Estimates, from a fitted model

For each compound: ML-estimated energy gap [eV]; ML-estimated volume per atom [Å³]; ML-estimated enthalpy of formation [eV atom⁻¹]
Pd0.873Be0.097O2 is 0.89, 10.75, -0.57
Sb1.82Cu0.18S3 is 1.30, 24.0, -0.28
Mo3O8Rb2 is 1.05, 15.58, -2.1
Na2In2SiTe5.5Se0.5 is 1.75, 33.0, -0.57
MgTi1.2Zr0.8P2O10 is 3.51, 11.87, -3.0
Cu0.2Co0.8MgP2O7 is 3.43, 10.89, -2.5
SmHgAsO (P4/nmm) is 1.15, 19.56, -1.8
Ca2Ni0.4Cd0.6TeO6 is 3.71, 12.19, -2.2
Sn0.93Co0.07O2 is 3.62, 11.73, -1.9
Ta0.394Cd0.591Br2 (P-3m1) is 2.65, 30.4, -1.0
Li4Mg(GeS3)2 is 3.20, 18.94, -1.2
Cr3Sc(PbN4)3 is 1.40, 14.31, -0.07
Cd3(OI)2 is 2.72, 23.3, -1.1
CsNbS2O7 is 3.80, 16.73, -2.0
TlCuPSe0.06S2.94 is 2.10, 22.2, -0.40
Cs3Na4B7S14 is 3.49, 24.8, -1.0
Li6ZnSe4 is 3.47, 18.70, -1.3
Y3BrO4 is 5.70, 16.80, -3.7
GePRu is 0.83, 14.98, -0.49
Ga(BrO3)3 is 4.85, 14.77, -0.33
NaSrSbSe3 is 1.73, 28.1, -1.2
Ga3BN0.25O4.75 is 4.42, 11.83, -2.2
CeTmSe3 is 1.10, 25.9, -2.1
Se2CCl12 is 3.43, 27.2, -0.35
V6Cd11O26 is 3.05, 13.14, -1.9
Na3P0.92Sb0.08S4 is 3.47, 21.8, -1.1
NaGaSnS4 is 2.78, 25.2, -0.9
Nd0.98Sm0.02FeO3 is 2.06, 11.82, -2.8
La2Mn0.9Ni0.1Se2O2 is 1.48, 20.2, -2.7
ScLiZrSe0.1S3.9 is 2.00, 20.8, -1.9
In2Mg2S3Te2 is 2.32, 26.0, -1.0
Li2MgGeSe4 (I-42m, no. 121) is 2.31, 23.8, -1.0